Estimates, from a fitted model

For each compound: ML-estimated C11 [GPa]; ML-estimated Debye temperature θ_D [K]
Cu₀.₉₂Au₀.₀₈: 180, 320
Cd₂Ge: 90, 230
Cs₅Pt₂Br₉: 19, 100
Cs₀.₉₄Ag₀.₀₆O₁.₈₇: 28, 140
Mg0.98Zn0.02O2H2: 160, 580
ZnSe₀.₃S₀.₇: 110, 320
barium chlorobromide: 55, 200
Sr₄PdO₆: 160, 400
Mn1.7Sn2.3: 100, 270
Nb0.9456V0.0394Se2: 140, 220
Cl3Pm2: 58, 230
In₀.₉₂Ga₀.₀₈N: 220, 400
FeCoAg: 180, 300
ordered Ba₂.₅Ca₄.₅CoS₈: 90, 310
Bi₀.₉₃Sb₀.₀₇: 66, 120
VTaMo: 340, 330
Sb0.05Sn0.95: 71, 190
InAu: 90, 160
MgPtF6 (R-3): 62, 320
Zr(WSe₄)₂ (P2₁3, no. 198): 56, 170
Mg₀.₉₉Mn₀.₀₁O₂H₂ (P-3m1, no. 164): 160, 570
Nd₂Ti₂O₅Se₂: 210, 350
Nb0.7Ru1.3: 390, 370
ZrGa₁₂: 100, 270
chromium dinitride: 566, 1000
Zn3S2F2 (I213): 120, 330
ScSb₃: 100, 220
Co1.944Cu0.486Fe0.47Ba0.12Al1.98Si3O12: 300, 680
TaMn (Pm-3m, no. 221): 390, 400
VPd₀.₇Ag₀.₃ (Pm-3m, no. 221): 260, 340
ErAg₂Cl₅: 42, 150
B₂GeRu₅ (I4/mcm, no. 140): 420, 410